ML-r2SCAN gives Sc₄RhPd₂Zn in R3̄m a modulus of rigidity (G) of 42.3 GPa. ML-r2SCAN+rVV10 gives Ni₂AsSe₂ in P6₃/mmc a modulus of rigidity (G) of 29.0 GPa. ML-r2SCAN+U predicts that Ni₃FeYO₆ in R3m has a modulus of rigidity (G) of 63 GPa. ML-r2SCAN predicts that La₆Mg₂₃Bi in Fm3̄m has a modulus of rigidity (G) of 23.0 GPa. ML-r2SCAN predicts that K₂Ru(NO)(NO₂)₂Cl₃ in P2₁/m has a modulus of rigidity (G) of 7.4 GPa. ML-r2SCAN gives Ca3MgZr2GaCu18 in Cmcm a modulus of rigidity (G) of 41.4 GPa. ML-r2SCAN gives V₂As in P3̄1m a modulus of rigidity (G) of 91 GPa. ML-r2SCAN predicts that Bi₄GeTe₃ in Pm3̄m has a modulus of rigidity (G) of 17.6 GPa. ML-r2SCAN+rVV10 gives Ag(XeF₂)₂(PF₆) in I4/mcm a modulus of rigidity (G) of 9.8 GPa. ML-r2SCAN gives La₂TaAg₃ in R3̄m a modulus of rigidity (G) of 23.2 GPa. ML-r2SCAN+rVV10 gives C₁₅H₁₅F₂NO₃ in P1̄ a modulus of rigidity (G) of 5.4 GPa. ML-PBEsol gives CaSmMgNbO₆ in Cmc2₁ a modulus of rigidity (G) of 74 GPa. ML-r2SCAN predicts that Ba₄PdTi₂O₁₀ in Cmce has a modulus of rigidity (G) of 48.6 GPa. ML-r2SCAN predicts that Li₃TiN₂ in I4̄2d has a modulus of rigidity (G) of 63 GPa. ML-r2SCAN predicts that CaSc₇CuAgCl₁₆ in P1̄ has a modulus of rigidity (G) of 13.9 GPa. ML-r2SCAN gives Ba₃ZnCu₆Si₃Ni in R3̄m a modulus of rigidity (G) of 26.2 GPa. ML-r2SCAN predicts that MgTiGa in P4/nmm has a modulus of rigidity (G) of 43.2 GPa. ML-r2SCAN+U predicts that Ni₂Ga₂O₅ in Cm has a modulus of rigidity (G) of 73 GPa. ML-r2SCAN predicts that MgSn₅ in C2/m has a modulus of rigidity (G) of 14.8 GPa. ML-r2SCAN+rVV10 predicts that W₂₄N₄₇Cl in Pc has a modulus of rigidity (G) of 44.4 GPa. ML-r2SCAN predicts that Zr₃Sn₂N₂ in R3̄m has a modulus of rigidity (G) of 66 GPa. ML-r2SCAN+U+rVV10 predicts that CrRhI₄Br₂ in C2 has a modulus of rigidity (G) of 10.1 GPa. ML-r2SCAN gives InPtTe₃ in P3̄1m a modulus of rigidity (G) of 16.9 GPa. ML-r2SCAN+U predicts that Ra₈BiCr₇F₄₀ in P1 has a modulus of rigidity (G) of 22.2 GPa.